Estimates for ideal, clean interfaces

Formula, Theory, Work of separation [J/m²]
trigonal Nd2O2Se(0001)/hexagonal InGaO3(0001) interface, ML-predicted r2SCAN+rVV10, 1.23